Predictions of a model fitted to DFT for real and hypothetical materials (not calculations):

compound & space group & case & functional & remark & result \\
\hline
beta-cuprous thiocyanate & P6$_{3}$mc & sulfur-site fluorine (F$_{\mathrm{S}}$) & an ML model of the study of a defect (r2SCAN, against HSE06's band edges) & further charges may be stable & defect's formation energy in mid-gap, under the growth that favours it 1.01 eV \\
BaLa$_{2}$ZnS$_{5}$ & I4/mcm & lanthanum-site magnesium (Mg$_{\mathrm{La}}$), defect formation energy minimized over growth conditions & ML-r2SCAN with HSE06 band edges & further charges may be stable & formation energy with Fermi level in mid gap 0.89 eV \\
Sr2CaO3 & P-3m1 & Gd on Ca's site, in the growth that favours it most & ML-r2SCAN with HSE06 band edges & further charges may be stable & formation energy with Fermi level in mid gap -2.01 eV \\
ordered Mg$_{0.5}$Zn$_{0.5}$Te & I-42d & calcium at an interstitial site (Ca$_{\mathrm{i}}$), defect formation energy minimized over growth conditions & ML-r2SCAN+rVV10 with HSE06 band edges & further charges may be stable & formation energy with Fermi level in mid gap 2.15 eV \\
Bi6TeO12 & R-3 & Te on Bi's site, in the growth that favours it most & ML-r2SCAN+rVV10 with HSE06 band edges & further charges may be stable & formation energy with Fermi level in mid gap 0.37 eV \\
CaGaTaO$_{5}$ & C2/c & calcium-site lanthanum (La$_{\mathrm{Ca}}$), defect formation energy minimized over growth conditions & ML-r2SCAN with HSE06 band edges & further charges may be stable & formation energy with Fermi level in mid gap -0.93 eV \\
RbDyO$_{2}$ & R-3m & rubidium-site barium (Ba$_{\mathrm{Rb}}$), defect formation energy minimized over growth conditions & ML-r2SCAN with HSE06 band edges & further charges may be stable & formation energy with Fermi level in mid gap -0.30 eV \\
Mg6GeO8 & Fm-3m & N on O's site, in the growth that favours it most & ML-r2SCAN with HSE06 band edges & further charges may be stable & formation energy with Fermi level in mid gap 3.34 eV \\
lanthanum iron oxide (LaFeO$_{3}$) & Cmc2$_{1}$ & lanthanum monovacancy (V$_{\mathrm{La}}$), defect formation energy minimized over growth conditions & ML-r2SCAN with HSE06 band edges & further charges may be stable & formation energy with Fermi level in mid gap 1.48 eV \\
NaMnSb & P4/nmm & lithium at an interstitial site (Li$_{\mathrm{i}}$) & an ML model of the study of a defect (r2SCAN+rVV10, against HSE06's band edges) & further charges may be stable & defect's formation energy in mid-gap, under the growth that favours it 0.68 eV \\
Rb$_{4}$ZrSe$_{4}$ & P4$_{2}$/nmc & selenium monovacancy (V$_{\mathrm{Se}}$), defect formation energy minimized over growth conditions & ML-r2SCAN with HSE06 band edges & further charges may be stable & formation energy with Fermi level in mid gap 1.11 eV \\
ordered Ga$_{0.25}$Al$_{0.75}$As & P-43m & arsenic-site germanium (Ge$_{\mathrm{As}}$), defect formation energy minimized over growth conditions & ML-r2SCAN with HSE06 band edges & further charges may be stable & formation energy with Fermi level in mid gap 0.64 eV \\
AgLi$_{5}$Se$_{8}$ & P-42m & selenium monovacancy (V$_{\mathrm{Se}}$), defect formation energy minimized over growth conditions & ML-r2SCAN+rVV10 with HSE06 band edges & further charges may be stable & formation energy with Fermi level in mid gap 0.69 eV \\
TlNbI$_{6}$ & R3 & iodine monovacancy (V$_{\mathrm{I}}$), defect formation energy minimized over growth conditions & ML-r2SCAN+rVV10 with HSE06 band edges & further charges may be stable & formation energy with Fermi level in mid gap 0.65 eV \\
barium dioxide (BaO$_{2}$) & I4/mmm & hydrogen at an interstitial site (H$_{\mathrm{i}}$) & an ML model of the study of a defect (r2SCAN, against HSE06's band edges, with one trapped carrier's self-interaction removed) & further charges may be stable & defect's formation energy in mid-gap, under the growth that favours it 0.71 eV \\
disodium hexatitanate (Na$_{2}$Ti$_{6}$O$_{13}$) & C2/m & sodium on the titanium site (Na$_{\mathrm{Ti}}$), defect formation energy minimized over growth conditions & ML-r2SCAN with HSE06 band edges & further charges may be stable & formation energy with Fermi level in mid gap 2.71 eV \\
BaB2Se4 & Cc & La on Ba's site, in the growth that favours it most & ML-r2SCAN+rVV10 with HSE06 band edges & further charges may be stable & formation energy with Fermi level in mid gap 1.35 eV \\
Al$_{2}$BiSb & I-42d & aluminum-site palladium (Pd$_{\mathrm{Al}}$), defect formation energy minimized over growth conditions & ML-r2SCAN+rVV10 with HSE06 band edges & further charges may be stable & formation energy with Fermi level in mid gap 2.90 eV \\
Ge4Se3S & P-1 & F on Se's site, in the growth that favours it most & ML-r2SCAN+rVV10 with HSE06 band edges & further charges may be stable & formation energy with Fermi level in mid gap 1.28 eV \\
Y$_{2}$Ti$_{2}$SiO$_{9}$ & C2/m & titanium on the yttrium site (Ti$_{\mathrm{Y}}$), defect formation energy minimized over growth conditions & ML-r2SCAN with HSE06 band edges & further charges may be stable & formation energy with Fermi level in mid gap -0.46 eV \\
Al$_{4}$SnSe$_{7}$ & Pc & tin-site lanthanum (La$_{\mathrm{Sn}}$), defect formation energy minimized over growth conditions & ML-r2SCAN+rVV10 with HSE06 band edges & further charges may be stable & formation energy with Fermi level in mid gap 0.86 eV \\
ZnTiN2 & Pna21 & Nb on Ti's site & an ML model of the study of a defect (r2SCAN, against HSE06's band edges) & further charges may be stable & defect's formation energy in mid-gap, under the growth that favours it 0.34 eV \\
arsenic monosulfide (As$_{4}$S$_{4}$) & P2$_{1}$/c & hydrogen at an interstitial site (H$_{\mathrm{i}}$) & an ML model of the study of a defect (r2SCAN+rVV10, against HSE06's band edges) & further charges may be stable & defect's formation energy in mid-gap, under the growth that favours it 1.54 eV \\
Sr2Zn2O2SeS & P3m1 & Al on Zn's site, in the growth that favours it most & ML-r2SCAN with HSE06 band edges & further charges may be stable & formation energy with Fermi level in mid gap 2.19 eV \\
CdMn$_{3}$Se$_{4}$ & P-43m & cadmium-site arsenic (As$_{\mathrm{Cd}}$), defect formation energy minimized over growth conditions & ML-r2SCAN with HSE06 band edges & further charges may be stable & formation energy with Fermi level in mid gap 1.21 eV \\
K4Rb2Sc3Ag3F18 & Fm-3m & Ag vacancy, in the growth that favours it most & ML-r2SCAN+rVV10 with HSE06 band edges & further charges may be stable & formation energy with Fermi level in mid gap -0.68 eV \\
diboron trioxide (B$_{2}$O$_{3}$) & Cmc2$_{1}$ & boron-site beryllium (Be$_{\mathrm{B}}$), defect formation energy minimized over growth conditions & ML-r2SCAN with HSE06 band edges & further charges may be stable & formation energy with Fermi level in mid gap -1.11 eV \\
ordered Sn$_{0.5}$Ge$_{0.5}$O$_{2}$ & Cmmm & germanium-site antimony (Sb$_{\mathrm{Ge}}$) & an ML model of the study of a defect (r2SCAN, against HSE06's band edges, with one trapped carrier's self-interaction removed) & further charges may be stable & defect's formation energy in mid-gap, under the growth that favours it -1.28 eV \\
CuInSiS$_{4}$ & I-4 & sulfur-site nitrogen (N$_{\mathrm{S}}$), defect formation energy minimized over growth conditions & ML-r2SCAN with HSE06 band edges & further charges may be stable & formation energy with Fermi level in mid gap 2.43 eV \\
CuZn2GaS4 & I-42m & interstitial H, in the growth that favours it most & ML-r2SCAN with HSE06 band edges & further charges may be stable & formation energy with Fermi level in mid gap 2.02 eV \\
Ag$_{2}$HgSiSe$_{2}$Te$_{2}$ & Fmm2 & tellurium monovacancy (V$_{\mathrm{Te}}$), defect formation energy minimized over growth conditions & ML-r2SCAN with HSE06 band edges & further charges may be stable & formation energy with Fermi level in mid gap 1.16 eV \\
Ga4AsP3 & P-43m & N on P's site, in the growth that favours it most & ML-r2SCAN with HSE06 band edges & further charges may be stable & formation energy with Fermi level in mid gap 1.46 eV \\